None of the values below was calculated or measured; each is a machine-learned estimate of what the named method would yield. Some random noise has been added.

If you need the pairing energy for neutral defects (energy released on pairing) for Na on La's site next to Pd on La's site in hexagonal La2O3 (P-3m1), surrogate DFT-HSE06 gives -0.6 eV.
For the copper(001)/titanium carbide (110) (rock salt structure) interface with 7.6 atoms of H per square nanometre (remark: this method has passed no lab check, and failed one on pairs that react), the surrogate r2SCAN+rVV10 interfacial work of separation is about 2.4 J/m^2.
Note that the surrogate DFT-HSE06 overall cluster binding energy (all species neutral, positive when more stable than the fully separated parts) for the vacancy-centred GeNV cluster in diamond cubic Si (Fd-3m) is about 2.67 eV.
Next is a niobium-for-zinc substitution neighboring sulfur at an interstitial site (Nb_Zn–S_i) in zinc(II) selenide, where surrogate DFT-HSE06 puts the pair binding energy (positive if bound) for neutral pair from neutral constituents at about 2.9 eV.
System: an extra Ti atom between lattice sites at the silicon(110) face beneath a layer of yttrium (remark: an idealized interface); functional: surrogate DFT-r2SCAN; segregation energy (energy change on moving the dopant from inside the semiconductor to its most stable interface site): about -2.77 eV.
We report the surrogate DFT-HSE06 capture energy (drop in energy on adding one neutral interstitial to the neutral cluster) for a single Mn interstitial attached to a vacancy whose nearest neighbours include four Bi in diamond-cubic Ge (Fd-3m) as about 1.1 eV.
System: a substitutional Sb impurity at the O site next to a substitutional Bi impurity at the Ga site in InGaZnO4 (indium gallium zinc oxide) (P2/m, an ordered alloy); functional: surrogate DFT-HSE06; binding energy (positive if they attract) (between neutral defects): 1.7 eV.
Property: pairing energy (isolated defects minus complex) for neutral defects; system: a pair made of vanadium incorporated on the Ge sublattice and interstitial Pd in zinc-blende SiGe (atomically ordered alloy); surrogate DFT-HSE06 value: 0.9 eV.
The surrogate DFT-HSE06 data give the binding energy of the complex for neutral defects (positive = bound) for interstitial Cl next to interstitial Mn in alpha-SnO (P4/nmm) as -0.2 eV.
System: the zinc(0001)/Al-ended Ti2AlC(0001) (211 MAX structure) junction incorporating an amount of Cl equivalent to 0.44 ML (remark: not checked against measurements); functional: surrogate DFT-r2SCAN; work of adhesion (energy per area to part the interface into relaxed surfaces, leaving the impurity where the energy is lower): 0.1 J/m^2.
Note that the surrogate r2SCAN+rVV10 relaxed separation work (lower of the values for leaving the impurity on the film or on the substrate) for titanium nitride (001)/tungsten monoboride (112) (α-MoB structure) with B at 0.11 monolayer coverage between film and substrate (remark: this method has passed no lab check, and failed one on pairs that react) is 2.6 J/m^2.
Modelling a single O interstitial attached to the Sb2V cluster in Si with surrogate DFT-HSE06, one finds that the neutral-interstitial binding energy is 2.3 eV.
We consider an interstitial Ru atom paired with a substitutional In atom (Ru$_\text{i}$–In$_\text{Si}$) in Si, for which the surrogate DFT-HSE06 E$_{bind}$ (neutral pair from neutral constituents, positive if bound) is 1.1 eV.
When Au on Si's site next to N on Ge's site in zinc-blende SiGe (F-43m, an ordered alloy) is treated with surrogate DFT-HSE06, the association energy for neutral pair from neutral constituents (> 0 is attractive) is 1.98 eV.
Next is AgMg(110) bonded to iridium oxide (100) (rutile structure) with a sheet density of 8.3e14 Si atoms per cm² in between (remark: this method has passed no lab check, and failed one on pairs that react), where surrogate r2SCAN+rVV10 puts the relaxed interfacial work of separation at about 2.3 J/m^2.
The surrogate DFT-r2SCAN prediction for the segregation energy (minimum dopant energy over interface sites minus its energy within the semiconductor) of the Al-on-Si substitution in the interfacial region of VIr (relaxed from COD 2310206)/silicon(111) (remark: an idealized interface) is -1.83 eV.
For the E_bind (neutral defects, energy cost of separating the pair) of the Hf_Ge–Te_Ge complex in α-Ge, surrogate DFT-HSE06 yields about 1.3 eV.
